Every entry in this file is a machine-learned estimate of what the listed functional would return, not a calculated or measured result. Some random noise has been added.

With exchange and correlation described by surrogate r2SCAN, the segregation energy (minimum dopant energy over interface sites minus its energy within the semiconductor) for interstitial Sc in the interfacial region of GdSi2/Si(110) (remark: an idealized interface) is about -2.6 eV.
The surrogate r2SCAN value of the relaxed interfacial work of separation for a film of W(110) on V-ended V3Si(001) (A15 structure) with H at 12.6 atoms per nm² at the interface (remark: not checked against measurements) is 3.02 J/m².
The surrogate r2SCAN data give the interfacial work of separation (both surfaces relaxed, impurity retained by the one that binds it more strongly) for the W(110)/MoSi2(101) (molybdenum disilicide structure) boundary decorated with O at 5.6 atoms per nm² (remark: not checked against measurements) as 2.0 J/m2.
Surrogate r2SCAN predicts the interfacial dopant segregation energy for B at a site normally held by Si located at the Si(001)/Li boundary (remark: an idealized interface) to be -1.0 eV.
Modelling the H_i defect attached to a monovacancy with four Bi substituted in its first shell in silicon with surrogate HSE06, one finds that the interstitial detachment energy (cost of moving the added interstitial far from the cluster, all species neutral) is 0.8 eV.
Entry for the first-neighbour pair formed by the Ge_Sn substitutional defect and vanadium occupying one Sn site in SnO (P4/nmm): surrogate HSE06 association energy (energy released on pairing, with all species neutral) = about 0.4 eV.
The interface segregation energy for the Cu_i defect at the boundary between SiGe(001) and a film of TiSi (remark: an idealized interface), according to surrogate r2SCAN, is -2.20 eV.
For reference, the surrogate HSE06 pair binding energy (neutral charge states, negative if unbound) for the 1NN complex of an extra N atom between lattice sites with the Te_O substitutional defect in polar orthorhombic HfO2 is 2.0 eV.
Modelling the nearest-neighbour pair of Cu at a site normally held by W and O on the S sublattice in bulk 2H-WS2 with surrogate HSE06, one finds that the pair binding strength (energy by which the neutral pair lies below its separate neutral constituents) is about 0.2 eV.
Modelling In(101)/C-ended ζ-Fe2N-type W2C(110) with 0.44 ML of F between film and substrate (remark: not checked against measurements) with surrogate r2SCAN, one finds that the interfacial work of separation is 0.7 J/m2.
